Surrogate-model predictions

compound; symmetry; case; theory; remark; result
β-Ga2O3; -; 1NN complex of Ca substituting for Ga with the V_Ga defect; ML-HSE06; shallow levels aren't counted; thermodynamic +1/0 level above the valence band 1.33 eV
4H-SiC; -; vacancy-assisted Re on Si sites (with V_Si) [-2]; estimated HSE06; -; activation energy for migration 3.53 eV
Hf0.5Zr0.5O2 in hafnia's polar orthorhombic form, with Hf and Zr in alternate (001) planes; -; Ta on Zr's site next to Y on Zr's site; estimated HSE06; -; complex binding energy for total charge -1 0.04 eV
bulk 2H-WSe2; -; complex of Cl substituting for Se and Ca occupying one W site at nearest-neighbour separation; surrogate HSE06; -; binding energy (positive if they attract) (Ca_W(-2) + Cl_Se(+1) → Ca_W–Cl_Se(-1)) 1.67 eV
alpha-GaN; -; C_Ga-F_i complex; ML-estimated HSE06; -; binding energy (positive if they attract) (between neutral defects) 4.01 eV
GaP; F-43m; Ga-site Si with an adjacent Ga vacancy in charge state -2, zinc-blende; ML-HSE06; -; diffusion barrier 2.6 eV
CuAu-I ordered InGaAs2; P-4m2; oxygen interstitial beside sodium in place of one indium atom, an ordered alloy; ML-predicted HSE06; shallow levels aren't counted; E(-1/-2) − E_VBM 0.33 eV
fluorite CaF2; -; vacancy left by a missing Ca atom with substitutional O on the F site as its nearest neighbour; ML-estimated HSE06; shallow levels aren't counted; depth of the 0/-1 level below the CBM 6.96 eV
bulk 2H-MoS2; -; Ga_Mo-La_Mo complex; surrogate HSE06; shallow levels aren't counted; depth of the -1/-2 level below the CBM 0.69 eV
h-BN; P63/mmc; Se on N's site next to Si on B's site; surrogate HSE06; -; pair binding energy at total charge 0 2.41 eV
Ge-I; -; nearest-neighbour configuration of one Bi atom in place of a host Ge atom and the Na interstitial; ML-predicted HSE06; shallow levels aren't counted; +2/0 thermodynamic level (from VBM) 0.58 eV
ZB GaAs; -; interstitial O paired with interstitial O; ML-HSE06; -; binding energy (positive if they attract) (Fermi level at the conduction band's bottom) 0.41 eV
monoclinic HfO2; -; Al on Hf's site next to B on Hf's site; estimated HSE06; -; binding energy (positive if they attract) (Al_Hf(-1) + B_Hf(-2) → Al_Hf–B_Hf(-3)) -0.01 eV
m-ZrO2; -; Ge on the Zr site next to an In atom occupying a Zr site; ML-HSE06; shallow levels aren't counted; transition level above valence band (+2/+1) 0.26 eV
rutile SnO2; P42/mnm; As substituting for Sn next to Cl on the O site; surrogate HSE06; -; complex binding energy with E_F at the valence band's top -0.28 eV
zinc-blende ZnSe; -; Ni_i interstitial beside aluminum on the zinc site; ML-HSE06; shallow levels aren't counted; +2/+1 charge-state transition energy above the VBM 0.54 eV